{"compound": "Ca₂Ni₂Sb", "space_group": "C2/c, No. 15", "method": "ML-r²SCAN", "ρλ [×10⁻¹⁶ Ω m²]": 25.5}
{"compound": "SrMnPb", "space_group": "Pnma, No. 62", "method": "ML-r²SCAN", "ρλ [×10⁻¹⁶ Ω m²]": 225}
{"compound": "MnV₃GaFe₂CuSb", "space_group": "Pmm2, No. 25", "method": "ML-r²SCAN", "ρλ [×10⁻¹⁶ Ω m²]": 27.9}
{"compound": "W₅V₂Mo₂", "space_group": "C2/m, No. 12", "method": "ML-r²SCAN", "ρλ [×10⁻¹⁶ Ω m²]": 9.9}
{"compound": "WGeSi", "space_group": "P3212", "method": "ML-r²SCAN", "ρλ [×10⁻¹⁶ Ω m²]": 66}
{"compound": "BaMn4Sb12", "space_group": "Im-3", "method": "ML-r²SCAN", "ρλ [×10⁻¹⁶ Ω m²]": 36.6}
{"compound": "Pt3Cu4", "space_group": "R-3m", "method": "ML-r²SCAN", "ρλ [×10⁻¹⁶ Ω m²]": 8.5}
{"compound": "La₂RhGa₃", "space_group": "I4/mmm, No. 139", "method": "ML-r²SCAN", "ρλ [×10⁻¹⁶ Ω m²]": 21.3}
{"compound": "Th₂TcAl₃", "space_group": "P6₃/mmc, No. 194", "method": "ML-r²SCAN", "ρλ [×10⁻¹⁶ Ω m²]": 23.2}
{"compound": "Ca₂GeN", "space_group": "P2₁/m, No. 11", "method": "ML-r²SCAN", "ρλ [×10⁻¹⁶ Ω m²]": 35.0}
{"compound": "LaCu₂AsP", "space_group": "P1, No. 1", "method": "ML-r²SCAN", "ρλ [×10⁻¹⁶ Ω m²]": 33.5}
{"compound": "Sc2Zn2Cu", "space_group": "I4/mmm", "method": "ML-r²SCAN", "ρλ [×10⁻¹⁶ Ω m²]": 13.2}
{"compound": "Gd₄In₉Sn₄O₂₁", "space_group": "R3m, No. 160", "method": "ML-r²SCAN", "ρλ [×10⁻¹⁶ Ω m²]": 134}
{"compound": "Tb₆ThSe₈", "space_group": "Cmcm, No. 63", "method": "ML-r²SCAN", "ρλ [×10⁻¹⁶ Ω m²]": 19.6}
{"compound": "Sr₃Sc₄Ag₂", "space_group": "C2/m, No. 12", "method": "ML-r²SCAN", "ρλ [×10⁻¹⁶ Ω m²]": 39.8}
{"compound": "La₈CuAgPt", "space_group": "C2/m, No. 12", "method": "ML-r²SCAN", "ρλ [×10⁻¹⁶ Ω m²]": 25.6}